Surrogate-model predictions

ML-estimated r2SCAN+rVV10 run on P63/mmc Cd(10-10) on Fm-3m LaSe(100) finished: ideal work of separation = 1.05 J/m²
ML-estimated r2SCAN+rVV10 run on film of Ni2Ge(100) on ZnTe(110) (remark: this method failed a lab check: work of separation) finished: ideal work of separation = 1 J/m²